Surrogate-model predictions

Cmcm ScGe(010) on Fm-3m Co2MnSi(211) / ML-r²SCAN+rVV10 / work of separation 3.19 J/m²
bcc Cs (111) on hexagonal Li3P (0001) / ML-r²SCAN+rVV10 (remark: this method failed a lab check: work of separation) / work of separation 0.27 J/m²
Pnma K2SO4(001) on Cmc21 Gd3GaO6(110) / ML-r²SCAN+rVV10 / work of separation 1.16 J/m²
anti-ThCr2Si2-type Gd2BiO2 (001) on orthorhombic GeSe (100) / ML-r²SCAN+rVV10 (remark: this method failed a lab check: work of separation) / work of separation 1.79 J/m²
cubic LaB6 (111) on trigonal CaMg2N2 (0001) / ML-r²SCAN+rVV10 (remark: this method failed a lab check: work of separation) / work of separation 1.24 J/m²
monoclinic In2Ge2O7 (110) on monoclinic YTaO4 (010) / ML-r²SCAN+rVV10 / work of separation 2.29 J/m²
CuAu (101)/FeB-type ZrSi (111) stack / ML-r²SCAN+rVV10 (remark: this method has passed no lab check, and failed one on pairs that react) / work of separation 2.57 J/m²
tetragonal BaTiO3 (100) on cubic Mg2Sn (110) / ML-r²SCAN+rVV10 / work of separation 1.19 J/m²
orthorhombic Ta5B6 (010) on cubic LaPb3 (100) / ML-r²SCAN+rVV10 / work of separation 2.78 J/m²
rock-salt CdO (100) on α-BiNbO4 (110) / ML-r²SCAN+rVV10 / work of separation 1.05 J/m²
P42/mnm RuO2(101) on P-6m2 NbN(10-10) / ML-r²SCAN+rVV10 / work of separation 1.14 J/m²
AgMg (110)/V-terminated A15-type V3Si (111) stack / ML-r²SCAN+rVV10 (remark: this method has passed no lab check, and failed one on pairs that react) / work of separation 2.52 J/m²
Heusler Co2FeSi (100) on rutile IrO2 (101) / ML-r²SCAN+rVV10 / work of separation 4.55 J/m²
W (110)/wurtzite-type AlN (11−20) stack / ML-r²SCAN+rVV10 (remark: this method failed its lab check) / work of separation 2.63 J/m²
TaN (10-10) [P-62m] on hexagonal WC (11-20) / ML-r²SCAN+rVV10 / work of separation 7.57 J/m²
fcc Au (110) on tetragonal Sn (100) / ML-r²SCAN+rVV10 / work of separation 1.85 J/m²